At the ML-r²SCAN+rVV10 level, a-Zr–La–Mg–Sr–O (19.8 at.% Zr, 7.6 at.% La, 6.5 at.% Mg, 4.2 at.% Sr and 61.8 at.% O) (remark: a learned potential made the glass) shows a formation energy of -3.55 eV/atom.

According to ML-DFT (r2SCAN), a-Al–Hf–Sr–O (22.7 at.% Al, 12.9 at.% Hf, 2.3 at.% Sr and 62.1 at.% O) (remark: a learned potential made the glass) has a static dielectric constant of 12.3.

At the ML-DFT-PBEsol level, a (100)-oriented surface of Ti5VN8 (titanium vanadium nitride) (space group F-43m, no. 216) shows a work function of 4.39 eV.

At the ML-r²SCAN+rVV10 level, a (120)-oriented surface of Nb5Bi4 intermetallic (space group I4/m, no. 87) shows a work function of 4.35 eV.